Estimates, from a fitted model

ML-estimated lattice constant a [Angstrom]
EuVRuO (space group P4/nmm) 4.08
trigonal RbP3S2O12 (space group P-3m1) 6.5
cubic BiPd3S4 (space group Pm-3n) 6.8
tetragonal Pr2AsRe (space group P4/nmm) 5.95
tetragonal Hf2CuFe5Si2 (space group P4/mbm) 7.0
hexagonal LuSn2Pt9 (space group P63/mmc) 4.71
rhombohedral BaCoTiBiO6 (space group R-3c) 4.71
hexagonal Gd0.9Pr0.1 (space group P63/mmc) 5.49
PdFeZnGa (space group F-43m) 6.06
tetragonal Co0.4Fe0.6Pt (space group P4/mmm) 3.01
tetragonal Yb5In3 (space group I4/mcm) 8.2
rhombohedral BaRuLa2O6 (space group R-3c) 6.9
Ta3Pb (space group Pm-3m) 4.36
cubic DyPdSb (space group F-43m) 6.5
rhombohedral Ba3W2RuO9 (space group R3m) 6.19
KInMnF6 (space group Fd-3m) 9.7